Learned estimates of DFT results (not calculations)

Calculations on SeSnThO6 (space group P-31c) with ML-r2SCAN+U yield a hydrostatic bulk modulus of 150 GPa.
With ML-r²SCAN, we obtain for Sr2MgSc (space group Fm-3m, cubic) a hydrostatic bulk modulus of 23 GPa.
With ML-r²SCAN, we obtain for BaBi2ZrO6 (space group R3, rhombohedral) a hydrostatic bulk modulus of 56 GPa.
With ML-r²SCAN, we obtain for Ta2WIr (space group P4/mmm, tetragonal) a hydrostatic bulk modulus of 278 GPa.
With ML-r²SCAN, we obtain for Sc4Sb2PS (space group P2/m, monoclinic) a hydrostatic bulk modulus of 84 GPa.
Calculations on CsSbSe2 (space group R-3m, rhombohedral) with ML-r2SCAN+rVV10 yield a hydrostatic bulk modulus of 37 GPa.
Calculations on C20H18Ti3N4O18 (space group P-1, triclinic) with ML-r2SCAN+rVV10 yield a hydrostatic bulk modulus of 21 GPa.
Calculations on Zr2Ni3Sn2 (space group R3m, rhombohedral) with ML-r²SCAN yield a hydrostatic bulk modulus of 145 GPa.
With ML-r2SCAN+rVV10, we obtain for La6P5 (space group C2/m, monoclinic) a hydrostatic bulk modulus of 62 GPa.
Calculations on zinc selenate (space group F-43m, cubic) with ML-r²SCAN yield a hydrostatic bulk modulus of 58 GPa.
Calculations on Ca3Cu2Si3 (space group Pnma, orthorhombic) with ML-r²SCAN yield a hydrostatic bulk modulus of 61 GPa.
Calculations on ZnNiTi(PS4)3 (space group R3c) with ML-r2SCAN+U yield a hydrostatic bulk modulus of 28 GPa.